monolayer MoS2 on In(101)
functional: ML-r2SCAN+rVV10 with HSE06 band edges
remark: this method failed a lab check
Schottky barrier Φ_n: 0.24 eV

Si2NbIn [P63/mmc, no. 194]
functional: ML-r²SCAN
K_0: 117 GPa